ML estimates for real and hypothetical materials (not first-principles results)

Crystal	Method	Remark	Hole barrier from the first layer into the second [eV]
In0.3125Al0.6875As/Al0.6875Ga0.3125Sb on InAs(001)	ML-HSE06 with spin–orbit coupling	this method failed a lab check	-0.50
GaSb–In₀.₈₁₂₅Al₀.₁₈₇₅As₀.₆₈₇₅Sb₀.₃₁₂₅ heterointerface on InP(110)	ML-HSE06 with spin–orbit coupling	this method failed a lab check	0.42
In₀.₃₁₂₅Ga₀.₆₈₇₅As₀.₁₂₅Sb₀.₈₇₅–Al₀.₃₁₂₅In₀.₆₈₇₅As heterointerface on In₀.₄₃₇₅Al₀.₅₆₂₅As(110)	ML-HSE06 with spin–orbit coupling	this method failed a lab check	1.03
Mg₀.₈₇₅Cd₀.₁₂₅Te–CdS heterointerface on InP(001)	ML-HSE06 with spin–orbit coupling	this method failed a lab check	1.12
Cd₀.₃₇₅Hg₀.₆₂₅Te–MgTe heterointerface on Zn₀.₅Mg₀.₅Te(110)	ML-HSE06 with spin–orbit coupling	this method failed a lab check	1.12
MgTe–Mg₀.₆₂₅Zn₀.₃₇₅Te heterointerface on InAs₀.₇₅P₀.₂₅(001)	ML-HSE06 with spin–orbit coupling	this method failed a lab check	-0.27
In₀.₃₁₂₅Al₀.₃₇₅Ga₀.₃₁₂₅As–AlAs heterointerface on GaAs(001)	ML-HSE06 with spin–orbit coupling	this method failed a lab check	0.49
AlSb₀.₇₅P₀.₂₅–In₀.₉₃₇₅Ga₀.₀₆₂₅As₀.₈₁₂₅Sb₀.₁₈₇₅ heterointerface on GaSb(001)	ML-HSE06 with spin–orbit coupling	this method failed a lab check	-0.08
CdS–Hg₀.₂₅Zn₀.₂₅Cd₀.₁₈₇₅Mg₀.₃₁₂₅Se heterointerface on InP(001)	ML-HSE06 with spin–orbit coupling	this method failed a lab check	-0.53
Si0.5625Ge0.4375/Si0.875Ge0.0625Sn0.0625 on Ge0.9Sn0.1(001)	ML-HSE06 with spin–orbit coupling	this method failed a lab check	0.11
Al₀.₈₇₅In₀.₁₂₅N–Ga₀.₁₂₅Al₀.₈₇₅N heterointerface on ZnO(0001)	ML-HSE06 with spin–orbit coupling	this method failed a lab check	-0.03
AlSb₀.₆₂₅As₀.₃₇₅–GaP heterointerface on In₀.₈₇₅Al₀.₁₂₅As(001)	ML-HSE06 with spin–orbit coupling	this method failed a lab check	-0.07
GaAs–GaP₀.₁₂₅As₀.₈₇₅ heterointerface on GaAs₀.₃₇₅P₀.₆₂₅(001)	ML-HSE06 with spin–orbit coupling	this method failed a lab check	0.08
In₀.₀₆₂₅Al₀.₅Ga₀.₄₃₇₅As–Si₀.₂₈₁₂₅Ge₀.₅₉₃₇₅Sn₀.₁₂₅ heterointerface on Si₀.₈₄₃₇₅Ge₀.₁₅₆₂₅(001)	ML-HSE06 with spin–orbit coupling	this method failed a lab check	-0.84
In₀.₈₁₂₅Ga₀.₁₈₇₅As₀.₆₈₇₅P₀.₃₁₂₅–In₀.₅₆₂₅Al₀.₀₆₂₅Ga₀.₃₇₅As₀.₅Sb₀.₅ heterointerface on InP(110)	ML-HSE06 with spin–orbit coupling	this method failed a lab check	-0.66
Ga₀.₈₇₅Al₀.₁₂₅P–Al₀.₇₅Ga₀.₂₅As₀.₈₇₅P₀.₁₂₅ heterointerface on Al₀.₅Ga₀.₅As(001)	ML-HSE06 with spin–orbit coupling	this method failed a lab check	0.13